Estimates, from a fitted model

For each compound: ML-estimated formation enthalpy [eV/atom]; ML-estimated total thermal conductivity [W/m·K]; ML-estimated Debye temperature [K]; ML-estimated atomic volume [Å³]
HfNb2, -0.05 17.2 190 19.53
AuSe2, -0.05 2.50 170 23.1
CdSe3Ta, -0.74 0.77 180 23.7
IMo, -0.20 2.49 140 27.7
InOs, 0.17 21.1 260 17.49
Mo3O14WZn5, -2.0 2.75 420 11.31
Cr2K8S12Se4Zn9, -1.2 1.18 250 24.1
Au3BiF12, -1.4 0.91 160 15.62
Mg2MnIn3, -0.11 19.7 240 21.2
AsHSe5Zn2, -0.36 1.37 200 23.5
Au5Eu2F21, -1.9 1.34 170 15.33
Ba3Sb, -0.75 1.77 130 44.6
As6Ba (Cmcm), -0.38 1.29 190 27.0
CGe3, 0.21 25.9 460 16.77
Mn3O6Se, -1.7 2.18 390 12.68
CaCl3Na (Pnma), -2.5 1.39 270 25.2
N2OTi2, -2.1 7.7 630 11.14
NbO7Sb2Sc, -2.5 1.45 370 13.79
NiP2O6 (P42/mnm), -2.2 7.4 590 11.01
HIn, 0.16 20.6 190 17.57
Sc0.97Ca0.03MnO3 (P63cm), -3.0 5.9 590 11.14
AsCu2H16N3O20, -0.78 1.72 330 9.53
F6TiZn, -3.3 3.03 380 12.84
GeHo4In4S10, -1.5 1.07 240 23.4
Ta2TiSn, -0.27 13.3 260 18.24
BrCl2Rb, -1.2 0.56 130 32.2
Br2CuO13Rb2S2, -1.0 1.33 240 15.81
Al1.29Ga0.71O3, -3.1 10.0 800 9.14
BrCoIr, -0.24 7.0 180 18.67
CaSe2, -1.5 2.13 270 25.4
AlBNb, -0.60 39.2 640 12.51
Lu2MoS8SeTi2, -1.6 1.49 290 20.5